Estimates, from a fitted model

# ML-estimated incompressibility [GPa]; ML-estimated total thermal conductivity [W/(m K)]
Co3Se4Br2O10 | 36 2.16
CoGe(OH)6 | 70 2.16
CrC4Br2O4 | 11 3.13
Fe<sub>1.8</sub>Mg<sub>0.2</sub>SiO<sub>4</sub> | 150 2.95
V<sub>6</sub>S | 180 7.3
NiZn<sub>2</sub>O<sub>3</sub> | 170 7.7
Sm0.08Nd1.92Zr2O7 | 160 1.85
Ba<sub>2</sub>Mn<sub>3</sub>O<sub>8</sub> | 110 2.84
Fe<sub>3</sub>P<sub>0.59</sub>S<sub>0.41</sub> | 150 3.84
SnC | 140 161
V<sub>3</sub>C | 220 28.2
LaCo<sub>4</sub>P<sub>12</sub> | 150 9.0
Sc<sub>3</sub>Sr<sub>3</sub>B | 27 3.57
YFe<sub>2</sub>O<sub>5</sub> | 160 5.4
Mg<sub>0.13</sub>Mn<sub>0.87</sub>Cr<sub>2</sub>O<sub>4</sub> | 200 7.6
PAg<sub>2</sub>I<sub>3</sub>O<sub>11</sub> | 37 0.61